crystal, space group, functional, estimated bandgap [eV]
tetragonal NiSbSc₄, "P4̄m2, No. 115", ML-r²SCAN, 0.00
orthorhombic O₅PaRbSr₂, "Immm, No. 71", ML-r²SCAN, 3.68
HfZr4TiWO15, Cm, ML-r²SCAN, 3.03
tetragonal CuIrLa₂, "P4/mmm, No. 123", ML-r²SCAN, 0.00
MnAl2Br5, I4mm, ML-r²SCAN, 2.11
monoclinic Ba₂GeO₆Os, "P2₁/c, No. 14", ML-r2SCAN+U, 0.36
La7Al4Ge6, C2/m, ML-r²SCAN, 0.00
triclinic AsLi₂N₄Nb, "P1̄, No. 2", ML-r²SCAN, 2.13